{"formula": "Cr₃Ta/a-HfSiO₄", "xc": "ML-r²SCAN", "remark": "a learned potential made the glass", "unrelaxed Wad [J/m^2]": 1.99}
{"formula": "crystalline SiN/a-HfO₂", "xc": "ML-r²SCAN", "remark": "a learned potential made the glass", "unrelaxed Wad [J/m^2]": 2.80}
{"formula": "IrPt on amorphous ZrO2 with 7 O/nm² between them", "xc": "ML-r²SCAN", "remark": "a learned potential made the glass", "unrelaxed Wad [J/m^2]": 1.99}
{"formula": "largely disordered Ba₃Hf/a-HfO₂, with 4.5 interfacial O atoms per nm²", "xc": "ML-r²SCAN", "remark": "a learned potential made the glass", "unrelaxed Wad [J/m^2]": 3.00}
{"formula": "crystalline Ti₃Cd/a-HfO₂, with 7 interfacial O atoms per nm²", "xc": "ML-r²SCAN", "remark": "a learned potential made the glass", "unrelaxed Wad [J/m^2]": 3.44}
{"formula": "crystalline TaZrN₂/a-Al₂O₃, with 7 interfacial O atoms per nm²", "xc": "ML-r²SCAN", "remark": "a learned potential made the glass", "unrelaxed Wad [J/m^2]": 4.07}
{"formula": "Sb₃Hf/a-ZrO₂", "xc": "ML-r²SCAN", "remark": "a learned potential made the glass", "unrelaxed Wad [J/m^2]": 1.21}
{"formula": "Ca₃Ti/a-Al₂O₃, with 2 interfacial O atoms per nm²", "xc": "ML-r²SCAN", "remark": "a learned potential made the glass", "unrelaxed Wad [J/m^2]": 3.03}